Rough figures, taken from calculations and perturbed at random

## ZnS (space group F-43m), Sn migration by the vacancy mechanism, zinc-blende, on Zn's site, paired with a vacancy of Zn, charge 0
approximate r²SCAN results
migration barrier for 3D diffusion: 1.45 eV

## bixbyite Sc₂O₃, Sc-vacancy-assisted migration of Sc-site Ga, 3- charge state
approximate r²SCAN results
migration barrier for 3D diffusion: 2.15 eV

## θ-Al₂O₃, Znᵢ migration, 2+ charge state
approximate r²SCAN results
E_mig along [0 1 0]: 0.87 eV

## zinc-blende GaAs, Ga-vacancy-assisted migration of Ga-site Al, 3- charge state
approximate r²SCAN results
migration barrier for 3D diffusion: 1.99 eV